Neural-network predictions for known or invented materials

ML-DFT (r2SCAN) run on LaCoZn2Au (space group P4/mmm) finished: mean sound speed = 2.05 km/s
ML-r2SCAN+U run on Zn8Y2O5(PO4)4 (space group C2) finished: mean sound speed = 3.32 km/s
ML-DFT (r2SCAN) run on Ba2Y2Sn2O (space group I4/mmm) finished: mean sound speed = 2.57 km/s
ML-DFT (r2SCAN) run on Ca2GdAl2GaPd4 (space group P-4m2) finished: mean sound speed = 2.04 km/s
ML-DFT (r2SCAN) run on α-Gd2Si2O7 finished: mean sound speed = 3.30 km/s
ML-DFT (r2SCAN) run on SnPdAu (space group Cmcm) finished: mean sound speed = 1.67 km/s
ML-r2SCAN+U+rVV10 run on Rb3CoCl5 (space group I4/mcm) finished: mean sound speed = 2.05 km/s
ML-DFT (r2SCAN) run on Ca2GaSbO6 (space group Fm-3m) finished: mean sound speed = 4.81 km/s